# Values estimated by a neural network for materials that may not exist

strontium hydride (001) (Pnma) covered by Bi2Te2Se(0001) (R-3m) / ML-r2SCAN+rVV10 with HSE06 band edges / ΔEv (Bi2Te2Se relative to SrH2): 0.01 eV
hexagonal Nb3SnS6 (space group No. 182) / ML-r²SCAN / compression modulus: 66 GPa
Ni2RhSbO6 (space group P21/c), at 300 K / ML-r²SCAN / isotopically pure lattice thermal conductivity: 10.3 W/(m·K)
Ti2Pd/zinc oxide (10-10) / ML-r2SCAN with HSE06 band edges (remark: this method failed a lab check) / n-SBH: -0.28 eV
orthorhombic WMgO3F2 (space group No. 59) / ML-HSE / formation energy: -2.72 eV/atom
pectolite (NaCa2Si3O9H), Ni dopant on a Si site, in the growth that favours it most / ML-r2SCAN with HSE06 band edges (remark: further charges may be stable) / defect formation energy E^f for a mid-gap Fermi level: 1.31 eV
diplatinum silicide (100) (I4/mmm) deposited on Mo3B2(100) (P4/mbm) / ML-r2SCAN+rVV10 (remark: this method failed a lab check) / interfacial work of separation: 4.17 J/m^2
triclinic SnFePdF6 (space group No. 1) / ML-r2SCAN+U / hole effective mass mh*: 10.2 m_e
Rh(111) on Cu2O(111) (cuprite structure) / ML-r2SCAN+rVV10 (remark: this method failed a lab check) / interfacial work of separation: 2.43 J/m^2
glassy Ti-Ba-Zn-O (cation ratio Ti:Ba:Zn = 83:10:7) / ML-r2SCAN+rVV10 (remark: a learned potential made the glass) / dens.: 4.24 g/cm³
silica(10-10) (P3221) deposited on lanthanum copper oxyselenide (102) (P4/nmm) / ML-r2SCAN+rVV10 (remark: this method failed a lab check) / interfacial work of separation: 1.91 J/m^2
rhombohedral InCd2Tm4SbSe6O6 (space group No. 146) / ML-r²SCAN / direction-averaged phonon thermal conductivity of the isotopically pure crystal at 300 K from the Boltzmann transport equation with r2SCAN: 2.04 W/(m·K)